Surrogate-model predictions

Q: What does estimated r2SCAN+rVV10 give for a Fm-3m TaC(100)/Fm-3m Li$_{2}$S(110) junction (remark: this method failed a lab check: work of separation)?
A: The interfacial work of separation is 0.68 J m⁻².

Q: What does estimated r2SCAN+rVV10 give for B-terminated ReB$_{2}$(0001) with a Ce(111) overlayer (remark: this method has passed no lab check, and failed one on pairs that react)?
A: The interfacial work of separation is 3.74 J m⁻².

Task: estimate the estimated r2SCAN+rVV10 result for a Pm-3m ScPd$_{3}$(100)/P2$_{1}$/m Y$_{2}$S$_{3}$(10-1) junction (remark: this method failed a lab check: work of separation).
Answer: interfacial work of separation 1.23 J m⁻²

Q: What does estimated r2SCAN+rVV10 give for Pnma SrHfO3(101) on F-43m GaAs(100)?
A: The interfacial work of separation is 1.37 J m⁻².